Task: estimate the ML-r2SCAN result for BCaGa (Pnma).
Answer: E_coh 4.0 eV/atom